Machine-learning estimates, not calculations

formula, functional, remark, work of separation [J/m^2]
Pm-3m TmAu(100) on I4/mmm VNi3(112), ML-r²SCAN+rVV10, -, 3.53
P4/mmm BaNb4O6(001) on P63/mmc Sr(10-10), ML-r²SCAN+rVV10, -, 2.21
body-centered tetragonal In(110) on rhombohedral Ni3C(10-14), ML-r²SCAN+rVV10, -, 3.09
tetragonal CoGa3(001) on cubic InAs(100), ML-r²SCAN+rVV10, this method failed a lab check: work of separation, 2.14